These calculated values have been blurred a little, so none is exact

Crystal	Symmetry	System	Theory	ε(+/0) − E$_v$ [eV]
BN	F-43m	Mg on B's site next to S on N's site	approximate HSE06 hybrid DFT	0.11